# Machine-learning estimates for possibly hypothetical materials

a-SiO<sub>2</sub>/a-HfO<sub>2</sub> heterostructure with a ternary oxide interlayer of 50 cation% Ba and 50 cation% V at a cation sheet density of 3.6×10¹⁴ cm⁻²
functional: ML-r²SCAN
remark: a learned potential made the glass; this method failed a lab check; the HfO2 is largely crystalline
threshold voltage shift: -0.775 V

Tl<sub>2</sub>Ca<sub>3</sub>Rb<sub>3</sub>I<sub>9</sub>F<sub>2</sub>(0001) surface [P-3m1]
functional: ML-r2SCAN+rVV10
surface energy per unit area: 0.14 J m-2

Zn2Ti2O5 [P21/m]
functional: ML-HSE06
high-frequency dielectric constant: 5.48

melt-quenched amorphous Ta-Ge-O (cation ratio Ta:Ge = 55:45)
functional: ML-r2SCAN with HSE06's shift
remark: a learned potential made the glass; this method failed a lab check
estimated optical band gap (Tauc): 4.97 eV